Estimates, from a fitted model

# ML-estimated C12 [GPa]; ML-estimated melting temperature [K]; ML-estimated Debye temperature [kelvins]
RbCaCl<sub>3</sub> = 11.2 1032 230
Se2Rh5 = 141 1407 310
Zn0.05Mg1.95Sn = 23.9 989 330
TiC<sub>0.8736</sub>O<sub>0.0364</sub> = 112 3137 906
SrAg1.2Si2.8 = 49.7 1250 351
Zn<sub>4</sub>Ta<sub>2</sub>MgTe<sub>9</sub>S<sub>9</sub> = 21.3 1093 219
Mo<sub>0.9</sub>Rh<sub>0.1</sub> = 176 2259 410
Sr(ClO3)2 = 18.0 626 269
Te<sub>2</sub>Pd<sub>0.2</sub>Cu<sub>0.8</sub> = 38.7 845 202
SmNb<sub>3</sub>Na<sub>4</sub>Te<sub>11</sub> = 16.8 1058 155
R-3m La<sub>0.18</sub>Gd<sub>0.82</sub> = 24.0 1392 166
Ti0.75Ta0.25B1.97 = 79 3367 981
P0.67Pd0.33 = 68 1390 434
GeC = 114 2030 741
Nb<sub>3.66</sub>Ge<sub>0.34</sub> = 135 2149 299
Ni<sub>0.85</sub>Fe<sub>2.15</sub>Ga = 141 1416 355